Within ML-HSE06, MnSn7O16 (R-3, #148) is found to have a predicted band gap of 3.1 eV.
Within ML-GW (G₀W₀@r2SCAN), BaMg2WN4 (I-42m, #121) is found to have a predicted band gap of 3.8 eV.
KCdGaTe3 (C2221) was studied in ML-DD-RSH-CAM with spin-orbit coupling, where its predicted band gap equals 2.1 eV.
Se2MgZrO6 (C2/m) was studied in ML-HSE06, where its predicted band gap equals 3.8 eV.
Within ML-HSE06, InPaO4 (P42/mnm, #136) is found to have a predicted band gap of 4.4 eV.
C15H8Cl5FO (P-1) was studied in ML-HSE06, where its predicted band gap equals 4.0 eV.
Na6CdBr6Cl2 (Fm-3m, #225) was studied in ML-HSE06, where its predicted band gap equals 4.7 eV.
Within ML-HSEsol, Sr7Ga16PoS16Se16 (P2, #3) is found to have a predicted band gap of 2.3 eV.